Machine-learned estimates follow: all values approximate what the named method would give, and none is a calculation or measurement. Some random noise has been added.

Estimated relaxed work of separation (cost per unit area of detaching the film, with the impurity on the more favourable face) for Sc(0001) on MgAl2O4(001) (spinel structure) with Mg at a dose of 1.1e15 cm^-2 trapped beneath the film (remark: not checked against measurements) (surrogate r2SCAN): 0.1 J/m².
In the surrogate r2SCAN description of Ru(0001) bonded to LiF(001) (rock salt structure) with S at a dose of 9.2e14 cm^-2 in between (remark: not checked against measurements), the work of separation after relaxation is 0.2 J/m2.
The surrogate r2SCAN result for the relaxed work of separation (cost per unit area of detaching the film, with the impurity on the more favourable face) of ε-TaN-type TaN(10-11) coated with Ag(111), with B at 3/4 monolayer coverage at the boundary (remark: not checked against measurements) is 1.1 J/m2.
With exchange and correlation described by surrogate r2SCAN+rVV10, the relaxed work of separation (cost per unit area of detaching the film, with the impurity on the more favourable face) for Rh(111) bonded to Pt-ended PtCoO2(0001) (delafossite structure) with 8.3 P atoms per square nanometre in between (remark: this method has passed no lab check, and failed one on pairs that react) is 4.28 J/m2.
Evaluating the interfacial work of separation (both surfaces relaxed, impurity retained by the one that binds it more strongly) for Ag(111) deposited over 3.5 atoms/nm² of F on α-MoB-type MoB(112) (remark: this method has passed no lab check, and failed one on pairs that react) with surrogate r2SCAN+rVV10 gives 1.4 J/m².
Surrogate r2SCAN | Sn(100) in contact with W-ended CuAl2-type W2B(001) across an interface containing 1.20 ML of S (remark: not checked against measurements) | relaxed separation work (lower of the values for leaving the impurity on the film or on the substrate) | 0.3 J/m²
The predicted interfacial work of separation for zircon-type ZrSiO4(101) coated with Rh(001), with C at 0.56 monolayer coverage at the boundary (remark: this method failed a lab check: a work of adhesion's change between two substrates), using surrogate r2SCAN+rVV10, is 1.3 J/m2.
